Learned estimates of DFT results for real and hypothetical materials

the La-Nb-Al-Rh compound La₆NbAl₃Rh [Cmmm, no. 65] was studied in ML-r2SCAN, where its dielectric loss factor ε″ at 633 nm wavelength equals 22.4.

Within ML-r2SCAN, the Pd-Zn-Ni compound Pd₄Zn₃Ni [R3̄m, no. 166] is found to have a dielectric loss factor ε″ at 633 nm wavelength of 18.1.

Within ML-r2SCAN, the Ta-Nb-V compound Ta₂Nb₂V₃ [R3̄m, no. 166] is found to have a dielectric loss factor ε″ at 633 nm wavelength of 24.1.

Within ML-r2SCAN, CaY2Al2 [P4/mbm] is found to have a dielectric loss factor ε″ at 633 nm wavelength of 11.6.

the Gd-Pd-Mn-Al compound Gd₂PdMn₃Al₄ [P4̄m2, no. 115] was studied in ML-r2SCAN, where its dielectric loss factor ε″ at 633 nm wavelength equals 17.1.

Within ML-r2SCAN, Fe₅InNb₄Ge₂N₂ [P4/mbm, no. 127] is found to have a dielectric loss factor ε″ at 633 nm wavelength of 23.9.

Within ML-r2SCAN, tantalum silver arsenide (Ta₂AgAs) [R3m, no. 160] is found to have a dielectric loss factor ε″ at 633 nm wavelength of 21.2.

Within ML-r2SCAN, the Ba-Sr-Ir compound BaSr₂Ir₂ [P4/mbm, no. 127] is found to have a dielectric loss factor ε″ at 633 nm wavelength of 16.7.

TaIn [Pm-3m] was studied in ML-r2SCAN, where its dielectric loss factor ε″ at 633 nm wavelength equals 18.4.

Within ML-r2SCAN, GaRe₄C₂As [P6̄m2, no. 187] is found to have a dielectric loss factor ε″ at 633 nm wavelength of 19.4.

the Ca-Ga-Ni compound CaGa₇Ni₅ [Imm2, no. 44] was studied in ML-r2SCAN, where its dielectric loss factor ε″ at 633 nm wavelength equals 18.3.

lanthanum cobalt tin arsenide (LaCo₂SnAs) [P4/nmm, no. 129] was studied in ML-r2SCAN, where its dielectric loss factor ε″ at 633 nm wavelength equals 15.4.

Within ML-r2SCAN, SbZr₂InN [P4/mmm, no. 123] is found to have a dielectric loss factor ε″ at 633 nm wavelength of 18.8.

the Y-Pt-Zn-Ag compound YPtZnAg₂ [I4̄m2, no. 119] was studied in ML-r2SCAN, where its dielectric loss factor ε″ at 633 nm wavelength equals 10.0.

Ba3Pt4In7 [C2/m] was studied in ML-r2SCAN, where its dielectric loss factor ε″ at 633 nm wavelength equals 17.2.

the Ca-Mg-In compound Ca₄MgIn₃ [R3̄m, no. 166] was studied in ML-r2SCAN, where its dielectric loss factor ε″ at 633 nm wavelength equals 17.8.

Li6MgInTe3Pd15 [I4/mmm] was studied in ML-r2SCAN, where its dielectric loss factor ε″ at 633 nm wavelength equals 18.4.

lanthanum copper zinc germanide (La₂Cu₃ZnGe₄) [P4̄m2, no. 115] was studied in ML-r2SCAN, where its dielectric loss factor ε″ at 633 nm wavelength equals 20.3.

Within ML-r2SCAN, Mg2PdCu [P4/mmm] is found to have a dielectric loss factor ε″ at 633 nm wavelength of 7.2.

Within ML-r2SCAN, the Sc-Ru-Ga compound Sc₂RuGa₆ [P3̄m1, no. 164] is found to have a dielectric loss factor ε″ at 633 nm wavelength of 22.6.

terbium rhodium silicide (TbRh₃Si) [Pm3̄m, no. 221] was studied in ML-r2SCAN, where its dielectric loss factor ε″ at 633 nm wavelength equals 26.5.

Within ML-r2SCAN, Al₂Ru₂CoMnV₂ [P4̄m2, no. 115] is found to have a dielectric loss factor ε″ at 633 nm wavelength of 31.5.

Zr16FeTe7C2 [P-31m] was studied in ML-r2SCAN, where its dielectric loss factor ε″ at 633 nm wavelength equals 18.9.

InTi2S4 [Fd-3m] was studied in ML-r2SCAN, where its dielectric loss factor ε″ at 633 nm wavelength equals 3.7.